Estimated by a model fitted to DFT

crystal, functional, remark, interfacial work of separation [J/m²]
P63mc GaN(10-10) on Cmcm CaPtO3(001), ML-r2SCAN+rVV10, -, 1.9
P6/mmm ThNi2(0001) on P63/mmc ScTe(10-13), ML-r2SCAN+rVV10, -, 2.88
Fm-3m PtIn2(110) on Pnma YAlO3(100), ML-r2SCAN+rVV10, this method failed a lab check: work of separation, 0.94
Fe (110) in contact with Si-ended Mo5Si3 (110), ML-r2SCAN+rVV10, "this method has passed no lab check, and failed one on pairs that react", 4.54
I-4 Ni3P(101) on P63/mmc BN(0001), ML-r2SCAN+rVV10, this method failed a lab check: work of separation, 0.59
SrPd5 (10-10)/ZrTe2 (0001) interface, ML-r2SCAN+rVV10, -, 1.42
RbAlF4 (100)/MgCN2 (01-12) interface, ML-r2SCAN+rVV10, -, 0.7
Dy (0001)/Lu (10-11) interface, ML-r2SCAN+rVV10, -, 2.36
P4/mmm MnIr(101) on P-31m Ta2N(0001), ML-r2SCAN+rVV10, -, 5.3
CdTe (110)/BaS (100) interface, ML-r2SCAN+rVV10, -, 0.43
Pm-3m AuZn(100) on Fm-3m NdS(100), ML-r2SCAN+rVV10, -, 1.61
NbPd3 (001)/LaTaO4 (100) interface, ML-r2SCAN+rVV10, this method failed a lab check: work of separation, 1.79
Ru (10-10)/LaAsTe (001) interface, ML-r2SCAN+rVV10, this method failed a lab check: work of separation, 2.27
CoAl (111)/HfTe5 (010) interface, ML-r2SCAN+rVV10, -, 1.86
MgBe2N2 (0001)/Bi2Te3 (0001) interface, ML-r2SCAN+rVV10, -, 0.29
R-3c InBO3(10-11) on P3121 BeF2(10-10), ML-r2SCAN+rVV10, -, 1.49